Estimates, from a fitted model

ML-estimated Debye temperature [K]
yttrium cobalt rhodium boride YCo1.6Rh2.4B 376
Sr2SeO 268
Er-Mn-Ga compound Er3Mn2Ga6 318
TbMgIr 222
V-Fe compound VFe3 470
CeZn3Rh2 268
SmSnRu (space group P-62m) 264
lanthanum titanium germanide La2TiGe3 306
erbium ruthenium phosphide Er4Ru7P6 347
Nb-Sc compound Nb0.19Sc0.81 318
Rb2As2Ge 163
Sr2CuTe0.38W0.62S6 (space group I4/m) 249
Ti3Mg 421
Ta-Al-Ru compound Ta7Al8Ru3 380
cerium nickel arsenide CeNi4As12 350
Sr-Ag compound SrAg6 214